These calculated values have been blurred a little, so none is exact

{"compound": "monoclinic hafnium zirconate (HfZrO4)", "space_group": "No. 7", "system": "complex of strontium replacing hafnium and a vacancy on the oxygen sublattice, an ordered alloy", "method": "approximate HSE06", "Eb (Sr_{Hf}′′ + V_{O}^{×} → (Sr_{Hf}–V_{O})′′, isolated defects minus complex) [eV]": 0.08}
{"compound": "orthorhombic hafnium(IV) oxide (HfO2)", "space_group": "No. 29", "system": "complex of scandium replacing hafnium and titanium replacing hafnium", "method": "approximate HSE06", "Eb (neutral defects, isolated defects minus complex) [eV]": -0.08}